Machine-learning estimates, not calculations

Within surrogate r²SCAN+rVV10, cubic Cs(100) covered by hexagonal Dy(0001) is found to have a work of separation of 0.56 J/m².